Surrogate-model predictions

At the ML-predicted HSE06 level, the nearest-neighbour pair of the Be interstitial and C occupying one Hf site in monoclinic HfO2 (space group P21/c) shows a fixed-charge binding energy (q = 0) of 3.49 eV. According to estimated HSE06, the As_N-Ge_Al pair in wurtzite AlN has a binding energy (positive if they attract) (Fermi level at mid-gap) of 0.43 eV. According to surrogate HSE06, the 1NN complex of K occupying one Ga site with O on the N sublattice in wurtzite GaN (space group P63mc) (remark: shallow levels aren't counted) has a transition level above valence band (+1/0) of 0.64 eV. According to ML-estimated HSE06, Au substituting for C in the first coordination shell of Mg at a site normally held by Si in 4H-SiC (space group P63mc) (remark: shallow levels aren't counted) has a -1/-2 charge-state transition energy above the VBM of 2.06 eV. At the ML-estimated HSE06 level, a complex of the O-on-C substitution and the N_C substitutional defect at nearest-neighbour separation in C (space group Fd-3m) (remark: shallow levels aren't counted) shows a thermodynamic charge transition level (0/-1) from the valence band of 3.42 eV. At the ML-predicted HSE06 level, the Re_Al-K_i complex in theta-Al2O3 shows a binding energy with pair and constituents neutral of 2.05 eV. According to estimated HSE06, the Re_W-N_i pair in tungstenite (WS2) (space group P63/mmc) (remark: shallow levels aren't counted) has an energy of the +1/0 transition below the conduction band bottom of 1.26 eV. According to estimated r2SCAN, phosphorus migration by the vacancy mechanism in TiO2 (space group P42/mnm) (rutile, on O's site, paired with a vacancy of O, charge +1) has a rate-limiting migration barrier of 1.71 eV. According to estimated HSE06, migration of interstitial C in Ga2O3 (space group C2/m) (β-phase, charge +2) has an activation energy for migration of 1.31 eV. At the ML-predicted HSE06 level, Mg occupying one Zr site next to one Ta atom in place of a host Hf atom in Hf0.5Zr0.5O2 in hafnia's polar orthorhombic form, with Hf and Zr in alternate (001) planes (remark: shallow levels aren't counted) shows a -3/-5 level, VBM-referenced of 5.38 eV. According to ML-predicted HSE06, the Sb_Si-Zr_Si pair in α-quartz SiO2 (remark: shallow levels aren't counted) has a +1/-1 level, VBM-referenced of 4.53 eV. At the ML-estimated HSE06 level, a Fe interstitial beside a Cr_i interstitial in c-Si (remark: shallow levels aren't counted) shows a ε(+1/0) − E_V of 1.03 eV. According to ML-predicted HSE06, an extra, interstitial Na atom beside substitutional Li on the Zr sublattice in monoclinic ZrO2 has an equilibrium binding energy at the host's own trapped hole's level of 0.34 eV. At the ML-HSE06 level, interstitial N atoms with charge -3 in GeO2 (space group P42/mnm) (rutile) shows a migration barrier of 1.72 eV. At the estimated HSE06 level, a complex of a Mn atom occupying a Si site and a V_Si vacancy in ZrSiO4 (space group I41/amd) shows a binding energy (positive if they attract) (Mn_Si(+2) + v_Si(0) → Mn_Si–v_Si(+2)) of 0.79 eV. At the estimated HSE06 level, the Sn_Si-Sr_Si pair in β-Si3N4 (space group P63/m) shows a binding energy (positive if they attract) (between neutral defects) of 0.4 eV. At the ML-HSE06 level, Te replacing an O atom paired with Y on the La site in hexagonal La2O3 shows a binding energy of the complex formed via Te_O(+4) + Y_La(0) → Te_O–Y_La(+4) of 0.74 eV. According to ML-predicted HSE06, an extra, interstitial H atom beside a Co interstitial in C-type Y2O3 has a binding energy (Fermi level at the conduction band's bottom) of -0.1 eV. At the ML-HSE06 level, the Ga_In-Sb_In pair in bixbyite In2O3 shows a binding energy (positive if they attract) (Ga_In(0) + Sb_In(+2) → Ga_In–Sb_In(+2)) of 0.07 eV. According to estimated r2SCAN, Pt on interstitial sites [0] in BN (zinc-blende) has a migration enthalpy of 1.68 eV. According to ML-estimated HSE06, Ge substituting for In beside Be on the Ga site in InGaZnO4 (space group P2/m) (an ordered alloy) (remark: shallow levels aren't counted) has a transition level above valence band (+1/0) of 0.51 eV.